Estimates, from a fitted model

For each compound: ML-estimated band-gap energy [eV]; ML-estimated θ_D [K]; ML-estimated bulk modulus [GPa]; ML-estimated thermal conductivity λ [W m⁻¹ K⁻¹]
Na₂Si₂Se₅ 2.93 184 19.6 1.1
Cs₀.₉K₀.₁EuS₂ 1.92 196 36.4 1.6
Eu₀.₆Zn₀.₄Cd₂P₂ 1.20 254 60 2.0
Zn₆P₇ 1.34 385 80 2.8
Ag3SBr0.56I0.44 1.03 141 44.3 0.25
Ba1.94Sr0.06YSbO6 4.41 473 147 3.6
Cd₀.₀₁In₀.₉₉Br₀.₀₁N₀.₉₉ 1.05 379 129 48
TaAg₃Se₄ 2.26 141 21.6 1.0